Rough figures, taken from calculations and perturbed at random.

Estimated band offset CBM(In0.0625Al0.9375As0.875Sb0.125) − CBM(In0.375Ga0.625As0.8125Sb0.1875) for the In0.375Ga0.625As0.8125Sb0.1875–In0.0625Al0.9375As0.875Sb0.125 heterointerface, coherently strained to (001)-oriented InP (approximate HSE06 with spin–orbit coupling): 0.5 eV.
In the case of the In0.125Al0.6875Ga0.1875As–InP heterointerface, coherently strained to (001)-oriented InP, the band offset CBM(InP) − CBM(In0.125Al0.6875Ga0.1875As) from approximate HSE06 with spin–orbit coupling is about -0.41 eV.
The approximate HSE06 with spin–orbit coupling number for the band offset CBM(Mg0.125Zn0.875O) − CBM(ZnO) of the ZnO–MgZnO (12.5% Mg) heterointerface, coherently strained to (10−10)-oriented GaN is about 0.08 eV.
With approximate HSE06 with spin–orbit coupling, the band offset CBM(Si0.5625Ge0.4375) − CBM(Ge) for the Ge–SiGe (43.75% Ge) heterointerface, coherently strained to (110)-oriented Ge is about 0.1 eV.
[approximate HSE06 with spin–orbit coupling] The band offset CBM(In0.875Al0.125As0.6875P0.3125) − CBM(In0.9375Ga0.0625As0.25P0.75) for In0.9375Ga0.0625As0.25P0.75/In0.875Al0.125As0.6875P0.3125 on InP(001) is about 0.19 eV.
We consider the β-Al0.75In0.25GaO3–β-(Al0.25Ga0.75)2O3 heterointerface, coherently strained to (010)-oriented β-Al0.5Ga1.5O3, for which the approximate dielectric-dependent hybrid with spin–orbit coupling band offset CBM(β-Al0.5Ga1.5O3) − CBM(β-Al0.75In0.25GaO3) is about -0.1 eV.
Within the approximate HSE06 with spin–orbit coupling approximation, the band offset CBM(In0.3125Al0.6875As0.1875P0.8125) − CBM(GaAs) for GaAs/In0.3125Al0.6875As0.1875P0.8125 on GaAs(001) takes the value -0.10 eV.
